Surrogate-model predictions

| formula | theory | work of interfacial separation [J/m²] |
|---|---|---|
| hexagonal GaN(10-10) deposited on SrSb₂O₆(11-20) | ML-estimated r2SCAN+rVV10 | 2.21 |
| P4/mmm K2PtCl4(001) on I4/mmm Ba2ZrS4(001) | ML-estimated r2SCAN+rVV10 | 0.25 |